These calculated values have been blurred a little, so none is exact.

The predicted association energy (positive if bound) for neutral pair from neutral constituents for the O-O pair (O(C)–O(C)) in 4H-SiC, using approximate HSE06, is about 0.99 eV.
Applied to the interface of AlAs on GaAs(001), approximate HSE06 gives the valence band offset (AlAs relative to GaAs) as about -0.62 eV.
The approximate HSE06 migration barrier in the (0 0 1) plane for Hf interstitial migration in La2O3 (P-3m1, no. 164, hexagonal, +4 charge state) is 1.78 eV.
Here the per-defect segregation energy for the S-doped Ru (20-21) GB (substitutional, tight site) is given by approximate LDA (VASP, on a learned potential's structure, mesh ang: 32) as about -0.85 eV.
The table lists the approximate HSE06 association energy (positive if bound) for neutral pair from neutral constituents for B on C's site next to Sn on C's site in C (Fd-3m) as about 1.7 eV.
Our approximate r2SCAN estimate of the association energy (positive if bound) for Al(Si)^{-} + F(i)^{0} → (Al(Si)-F(i))^{-} for the F-Al pair (F(i)–Al(Si)) in α-quartz SiO2 (P3221, no. 154) (remark: Al_Si–F_i can rearrange into a lower defect; F_i can rearrange into a lower defect) is about 0.55 eV.
With the approximate r²SCAN+rVV10 functional, the Wad (unrelaxed) for 1L HfSe2/PdBi2 works out to 0.1 J/m^2.
In this work, the valence band offset (first layer relative to the second layer) for the junction between Ga0.625In0.375P and Al0.9375Ga0.0625As0.5P0.5 on a (001) GaAs substrate at the approximate HSE06 with spin–orbit coupling level is about 0.23 eV.
Going by approximate r2SCAN, the metastable (-/2-) double acceptor level above the valence band for the Si-B pair (Si(N)–B(Si)) in beta-Si3N4 (remark: B_Si–Si_N(-2) can rearrange into a lower defect; B_Si–Si_N can rearrange into a lower defect) should be 3.2 eV.
For reference, the approximate r2SCAN energy of segregation from the germanium interior to the interface for interfacial H_i in GaAs/Ge(001) (0.78×10¹⁴ per cm²) (remark: another sort of site lies lower) is about -0.23 eV.
Property: n-type Schottky barrier; system: a TmIn3(110)/SiGe(110) Schottky contact (remark: this method failed a lab check: a barrier's change between two metals on one substrate; 4f levels left out); approximate r²SCAN+rVV10 with HSE06 band edges value: 0.89 eV.
Approximate r2SCAN | Ge in the Au matrix (T = 650 K) | free energy of solute segregation to grain boundaries | -0.2 eV
In the approximate HSE06 description of the Y-Sc pair (Y(Zr)–Sc(Hf)) in HfZrO4 (Pc, no. 7, an ordered alloy), the association energy (positive if bound) for Sc(Hf)^{-} + Y(Zr)^{-} → (Sc(Hf)-Y(Zr))^{2-} is -0.2 eV.
Applied to Bi substituting for N at the In0.25Ga0.75N/GaN(0001) heterointerface (2.85×10¹⁴ per cm²), approximate r2SCAN gives the partition energy in In0.25Ga0.75N relative to GaN as -0.56 eV.
